Machine-learning estimates, not calculations

## 4H-SiC, carbon vacancy beside bismuth replacing a carbon atom
ML-HSE06 results
stabilization energy of the pair in Bi_C(-1) + v_C(-1) → Bi_C–v_C(-2): 2.81 eV

## α-Al2O3, nearest-neighbor pair of substitutional tungsten on the aluminum sublattice and lanthanum at an aluminum site
estimated HSE06 results
association energy for La_Al(0) + W_Al(+2) → La_Al–W_Al(+2): 0.28 eV

## monoclinic HfO2 (space group P21/c), single W atom replacing Hf paired with Ti on the Hf sublattice at nearest-neighbour distance
surrogate HSE06 results
remark: shallow levels aren't counted
transition level above valence band (-2/-3): 5.55 eV